Estimates, from a fitted model

For each compound: ML-estimated Debye temperature Θ_D [kelvins]; ML-estimated thermal conductivity [W/(cm K)]
GdMgCu4 intermetallic = 284, 0.29
Gd2Mn9Co3 intermetallic = 357, 0.047
potassium niobium oxide KNb2O6 = 417, 0.023
Bi4Ge7Na8Te18 = 148, 0.0050
GeCd2 = 231, 0.12
BMgO3Rb = 379, 0.023
orthorhombic Lu2Te4Pt3 (Pnma) = 193, 0.014
Nb0.17CoSbMo0.68 = 334, 0.035